Estimates, from a fitted model

Columns: ML-estimated volume modulus [GPa]; ML-estimated atomic volume [Å^3]; ML-estimated melting point T_m [kelvins]
Ho₂Pt₂Pb 110 22 1876
Ta0.96P0.04Ge0.994 190 16.6 1946
Cu2TiSiO6 100 11.3 1649
Mn₂CoO₄ 170 10.6 1809
Sr₇Ge₆ 43 29 1440
Ga5RhCe 100 18.5 1429
Ba₀.₄₂Ni₄Sb₈.₈Sn₃.₂ 78 23 1046
Ca₂MnSiP₂O₁₁ 100 11.7 1427
NbAlRhN 220 12.8 1913
Sm₂Pb₂O₇ 160 14.1 1834
GaTe4S8 19 27 638
LaSnNi4 120 15.7 1452
In₀.₉₆Al₀.₀₄As 59 28 1158
FeTe₀.₄₆O₀.₄₆ 56 16.1 1320
Fe₂NF₇ 31 13.8 606
Ni₄Sb₈.₃Ge₃.₇ 90 21 903
TbFe₂O₄ 140 12.4 1785
Pt₀.₈Rh₀.₂ 270 14.8 1820
MgSnRh 100 18.1 1389
TaAl 180 16.4 2226
Bi₀.₁₅Y₀.₈₅VO₄ 130 13.5 1864
Ta₀.₂W₀.₈B 340 10.4 3095
S₀.₀₈Se₀.₉₂ [Im-3m] 15 28 468
Mg₀.₂₉Fe₀.₇₁O 150 9.9 1811